Approximate values: calculated results with some random noise added.

The hole barrier from the bottom layer into the top layer obtained with approximate r2SCAN+rVV10 with HSE06 band edges for In2Se3-tet on GaSe (remark: this method failed a lab check: barrier for holes) is about -0.72 eV.
Our approximate HSE06+SOC estimate of the electron barrier from the first layer into the second layer for the AlAs₁₋ₓSbₓ (x = 0.4375)–InₓGa₁₋ₓAs (x = 0.875) heterointerface, (001) orientation, at the in-plane lattice constant of InP is -0.7 eV.
We report the approximate r2SCAN+rVV10 with HSE06 band edges electron barrier from the substrate into the film for I213 Hg3S2Cl2(100) on P63/mmc BN(0001) as about -2.72 eV.
The entry for La_{Zr}–Ge_{Zr} in monoclinic ZrO₂ records the approximate HSE06 hybrid DFT metastable Ec − ε(2-/3-) as 1.5 eV.
The short answer is that the approximate HSE06 hybrid DFT pairing energy (isolated defects minus complex) for neutral pair from neutral constituents for Sr_{Hf}–Al_{Hf} in polar orthorhombic HfO₂ (Pca2₁, no. 29) (remark: the host may rearrange around Al_Hf–Sr_Hf(0)) is 1.5 eV.
Here the GB segregation free energy for Mo-doped Al at 750 K is given by approximate r2SCAN meta-GGA as about -0.31 eV.
Using approximate HSE06 hybrid DFT, we find that the electron barrier from Ge into GaAs for the interface of GaAs on Ge(110) is 0.0 eV.
Here the segregation energy per point defect for a Σ13(510) grain boundary in Mo with C for its tight atom is given by approximate HSE06 (Ansatz, on a learned potential's structure, coarse mesh) as -1.70 eV.
Method: approximate HSE06 hybrid DFT; property: E(dopant in In₀.₂₅Ga₀.₇₅As) − E(dopant in GaAs); structure: substitutional Bi on the As site at the In₀.₂₅Ga₀.₇₅As/GaAs(001) interface (2D concentration of 1.56×10¹⁴ atoms per cm²); value: about 0.09 eV.
[approximate HSE06 hybrid DFT] The metastable ε(+/0) − Ev for Hf_{Y}–F_{O} in cubic Y₂O₃ is about 4.42 eV.
The predicted GB segregation free energy for Pt-doped Co at 900 K, using approximate r2SCAN meta-GGA, is about -0.6 eV.
Density functional theory with approximate HSE06 hybrid DFT puts the metastable Ec − ε(3+/2+) for Ta_{Zr}–Cl_{O} in monoclinic ZrO₂ at 5.05 eV.
